# Properties predicted by machine learning for materials that may not exist (not first-principles results)

CoAlB (No. 47) by ML-r2SCAN, quasi-harmonic to first order → mean linear thermal expansion coefficient at room temperature from r2SCAN 9.3 ppm/°C